Surrogate-model predictions

Fm-3m CaO(100) on P-3m1 Nd2O3(0001) by surrogate r²SCAN+rVV10 => work of separation per unit area 0.85 J/m2
I4/mmm Sr2TiO4(001) on Fm-3m KCl(100) by surrogate r²SCAN+rVV10 => work of separation per unit area 0.34 J/m2
NbAs(103) on top of Co₂MnSi(110) by surrogate r²SCAN+rVV10 => work of separation per unit area 2.58 J/m2
Gd₂BiO₂(103) on top of Mn₃Ga(001) by surrogate r²SCAN+rVV10 => work of separation per unit area 2.08 J/m2
Pnma GdAlO3(110) on Fm-3m ThO2(111) by surrogate r²SCAN+rVV10 => work of separation per unit area 1.02 J/m2
Ru(101̄0) on top of MoP(101̄1) by surrogate r²SCAN+rVV10 => work of separation per unit area 5.31 J/m2
P4/mmm TiAlN2(001) [rock salt (100)] on Cmcm ScGe(001) by surrogate r²SCAN+rVV10 => work of separation per unit area 1.62 J/m2
LuNbO₄(010) on top of BaWO₄(101) by surrogate r²SCAN+rVV10 => work of separation per unit area 0.58 J/m2
LuS(100) on top of ScSb(100) by surrogate r²SCAN+rVV10 => work of separation per unit area 0.94 J/m2
Ag(001)/MnP-structured PtSi(111) by surrogate r²SCAN+rVV10 (remark: this method has passed no lab check, and failed one on pairs that react) => interface separation energy 2.1 J/m2
Ta₂C(0001) on top of La₁₀Si₈O₃(101̄0) by surrogate r²SCAN+rVV10 => work of separation per unit area 3.02 J/m2
Pnma SrCaSn(100) on Fm-3m TbN(100) by surrogate r²SCAN+rVV10 => work of separation per unit area 0.82 J/m2